Estimated by a model fitted to DFT

{"formula": "fcc Co(110)/tetragonal ZrS(001)", "xc": "ML-r2SCAN+rVV10", "work of separation per unit area [J/m2]": 2.17}
{"formula": "cubic ZrC(100)/rhombohedral KLaTe2(0001)", "xc": "ML-r2SCAN+rVV10", "remark": "this method failed a lab check: work of separation", "work of separation per unit area [J/m2]": 0.25}
{"formula": "trigonal Ge2Sb2Te5(0001)/hexagonal Li3P(0001)", "xc": "ML-r2SCAN+rVV10", "work of separation per unit area [J/m2]": 0.52}
{"formula": "cubic PbTiO3(100)/cubic LaP(100)", "xc": "ML-r2SCAN+rVV10", "work of separation per unit area [J/m2]": 1.14}